Compound	Symmetry	System	Theory	Remark	Result
Rh(001) bonded to SnO2(110)	-	-	ML-r2SCAN+rVV10 with HSE06 band edges	-	n-type SBH 0.10 eV
Al2GeO5	P-1	-	ML-PBE0	without LO-TO splitting	highest phonon wavenumber at q = 0 (without LO–TO splitting) 890 cm-1
rhombohedral ZnGaAsS	No. 160	substitutional lithium impurity at the zinc site (Li_Zn)	ML-HSE06	further charges may be stable	acceptor ionization energy (0/−) 0.03 eV
ruthenium in hexagonal close-packed cobalt at 800 K	-	-	ML-r²SCAN	-	intergranular segregation free energy -0.20 eV
NbN(100) [Fm-3m]/CaGeN2(001) [I-42d] interface	-	-	ML-r2SCAN+rVV10 with HSE06 band edges	this method failed a lab check	n-type SBH 2.17 eV
CsInB2Te2N2	P-1	Si on B's site	ML-r2SCAN with HSE06 band edges	further charges may be stable	(+/0) charge transition level above the VBM 1.05 eV
Pt(001) bonded to MoO2(010)	-	-	ML-r2SCAN+rVV10	this method failed a lab check	work of separation W_sep 1.43 J/m^2
monoclinic Sr3CaAs6 (1 1 0)	No. 13	-	ML-r2SCAN+rVV10	-	valence band maximum below the vacuum level 3.49 eV